Surrogate-model predictions

We ran ML-DFT-HSE06 on a Fe substitutional on Al complexed with a Mg substitutional on Al (Fe_Al–Mg_Al) in aluminum nitride and found that its complex binding energy (isolated defects minus complex) for Fe_Al× + Mg_Al′ → (Fe_Al–Mg_Al)′ is 0.08 eV.
We ran ML-estimated DFT-HSE06 on interstitial Cl next to interstitial N in diamond-cubic Ge (Fd-3m) and found that its complex binding energy (isolated defects minus complex) for Fermi energy at the conduction band edge is 1.51 eV.
When an In substitutional on Ga complexed with a K substitutional on Ga (In_Ga–K_Ga) in gallium nitride is calculated with ML-predicted DFT-HSE06, the complex binding energy (isolated defects minus complex) for In_Ga× + K_Ga× → (In_Ga–K_Ga)× is 0.07 eV.
We ran ML-estimated DFT-HSE06 on an As substitutional on C complexed with a vacancy on the C sublattice (As_C–V_C) in 3C-silicon carbide (#216) and found that its complex binding energy (isolated defects minus complex) for As_C• + V_C× → (As_C–V_C)• is 1.09 eV.